# A fitted model's guesses for known or invented materials (not simulated directly)

Task: estimate the ML-r²SCAN result for monoclinic AlNbO4 [P2/c] (for T = 300 K).
Answer: phonon thermal conductivity of the isotopically pure crystal 9.6 W/(m·K)

Q: What does ML-r2SCAN+rVV10 give for Ba2GeTe3 [Pnma] (at 300 K)?
A: The phonon thermal conductivity of the isotopically pure crystal is 0.80 W/(m·K).

Q: What does ML-r2SCAN+rVV10 give for ZnCdIn2P2Se2 [P21/c]?
A: The Tr(κL)/3 of the isotopically pure material at 300 K (BTE, r2SCAN functional) is 6.6 W/(m·K).

Task: estimate the ML-r²SCAN result for LaNbRh2Bi2 [Pmn21] (at 300 K).
Answer: phonon thermal conductivity of the isotopically pure crystal 3.9 W/(m·K)

Q: What does ML-r²SCAN give for cubic K3TiS4 [P-43m]?
A: The Tr(κL)/3 of the isotopically pure material at 300 K (BTE, r2SCAN functional) is 0.62 W/(m·K).

Q: What does ML-r²SCAN give for CaDy2O4 [Cmcm] (at 300 K)?
A: The phonon thermal conductivity of the isotopically pure crystal is 5.4 W/(m·K).

Q: What does ML-r²SCAN give for monoclinic Cu2ZrSe3 [C2/m] (for T = 300 K)?
A: The phonon thermal conductivity of the isotopically pure crystal is 1.50 W/(m·K).

Task: estimate the ML-r2SCAN+rVV10 result for tetragonal Sr2Ca2SbPO [I4mm] (for T = 300 K).
Answer: phonon thermal conductivity of the isotopically pure crystal 3.6 W/(m·K)

Q: What does ML-r²SCAN give for orthorhombic Bi(TeO3)Cl [Pnma] (for T = 300 K)?
A: The phonon thermal conductivity of the isotopically pure crystal is 1.04 W/(m·K).

Task: estimate the ML-r²SCAN result for monoclinic Pb2Te5 [C2/m] (temperature: 300).
Answer: Tr(κL)/3 of the isotopically pure material at 300 K (BTE, r2SCAN functional) 0.64 W/(m·K)

Q: What does ML-r²SCAN give for trigonal GdSiAcO5 [P3_1]?
A: The Tr(κL)/3 of the isotopically pure material at 300 K (BTE, r2SCAN functional) is 1.96 W/(m·K).

Q: What does ML-r²SCAN give for monoclinic Ba7Zr(BO3)6 [P2_1/c] (temperature: 300)?
A: The Tr(κL)/3 of the isotopically pure material at 300 K (BTE, r2SCAN functional) is 0.93 W/(m·K).

Task: estimate the ML-r2SCAN+U result for Fe3O3(PO4) [R3m] (at 300 K).
Answer: phonon thermal conductivity of the isotopically pure crystal 4.3 W/(m·K)

Q: What does ML-r²SCAN give for orthorhombic Ba4HfTiSe4S4 [Cmmm] (for T = 300 K)?
A: The phonon thermal conductivity of the isotopically pure crystal is 1.55 W/(m·K).

Q: What does ML-r2SCAN+U give for orthorhombic Ba2Fe2SiO7 [Cmm2] (for T = 300 K)?
A: The phonon thermal conductivity of the isotopically pure crystal is 2.70 W/(m·K).

Task: estimate the ML-r²SCAN result for monoclinic Ag2MgSiTeSe3 [Cm].
Answer: Tr(κL)/3 of the isotopically pure material at 300 K (BTE, r2SCAN functional) 0.69 W/(m·K)

Q: What does ML-r²SCAN give for tetragonal KBa2HfTaO7 [P4/nmm] (for T = 300 K)?
A: The phonon thermal conductivity of the isotopically pure crystal is 4.0 W/(m·K).

Task: estimate the ML-r²SCAN result for orthorhombic SrZnNF [Iba2].
Answer: Tr(κL)/3 of the isotopically pure material at 300 K (BTE, r2SCAN functional) 3.8 W/(m·K)

Q: What does ML-r2SCAN+rVV10 give for rhombohedral Bi6SeO12 [R-3] (for T = 300 K)?
A: The phonon thermal conductivity of the isotopically pure crystal is 1.88 W/(m·K).

Task: estimate the ML-r2SCAN+U result for CuMnAsO6 [C2/c] (at 300 K).
Answer: phonon thermal conductivity of the isotopically pure crystal 12.2 W/(m·K)

Task: estimate the ML-r²SCAN result for In4Ga3N7 [P31] (temperature: 300).
Answer: Tr(κL)/3 of the isotopically pure material at 300 K (BTE, r2SCAN functional) 40 W/(m·K)

Task: estimate the ML-r²SCAN result for tetragonal Ag2CdSnS4 [I-42m] (for T = 300 K).
Answer: phonon thermal conductivity of the isotopically pure crystal 0.76 W/(m·K)

Q: What does ML-r²SCAN give for triclinic MnSeSbAs [P1] (temperature: 300)?
A: The Tr(κL)/3 of the isotopically pure material at 300 K (BTE, r2SCAN functional) is 2.14 W/(m·K).

Q: What does ML-r²SCAN give for orthorhombic MgSc2O4 [Imma] (for T = 300 K)?
A: The phonon thermal conductivity of the isotopically pure crystal is 21.4 W/(m·K).

Task: estimate the ML-r2SCAN+rVV10 result for hexagonal Ca3SbN [P6_3/mmc] (for T = 300 K).
Answer: phonon thermal conductivity of the isotopically pure crystal 4.9 W/(m·K)

Task: estimate the ML-r²SCAN result for CdLuAsSe [Pmn21] (temperature: 300).
Answer: Tr(κL)/3 of the isotopically pure material at 300 K (BTE, r2SCAN functional) 3.5 W/(m·K)

Task: estimate the ML-r²SCAN result for rhombohedral Zn2LuSbO6 [R3].
Answer: Tr(κL)/3 of the isotopically pure material at 300 K (BTE, r2SCAN functional) 3.7 W/(m·K)

Q: What does ML-r2SCAN+rVV10 give for triclinic Ag2GeTe3Se7S2 [P-1] (for T = 300 K)?
A: The phonon thermal conductivity of the isotopically pure crystal is 0.53 W/(m·K).

Q: What does ML-r2SCAN+rVV10 give for CdIn2Ge8S14 [I-4]?
A: The Tr(κL)/3 of the isotopically pure material at 300 K (BTE, r2SCAN functional) is 1.01 W/(m·K).

Task: estimate the ML-r²SCAN result for orthorhombic BeUO4 [Cmmm] (for T = 300 K).
Answer: phonon thermal conductivity of the isotopically pure crystal 10.5 W/(m·K)

Task: estimate the ML-r²SCAN result for Ba7Ca14Mg3O24 [P4mm].
Answer: Tr(κL)/3 of the isotopically pure material at 300 K (BTE, r2SCAN functional) 2.62 W/(m·K)

Task: estimate the ML-r2SCAN+rVV10 result for rhombohedral WB6O12 [R-3] (temperature: 300).
Answer: Tr(κL)/3 of the isotopically pure material at 300 K (BTE, r2SCAN functional) 2.40 W/(m·K)